* Ga0.625In0.375As–AlAs heterointerface (substrate: InAs0.9375Sb0.0625(110)): ML-HSE06 + spin-orbit coupling (remark: this method failed a lab check) electron barrier from the first layer into the second 0.91 eV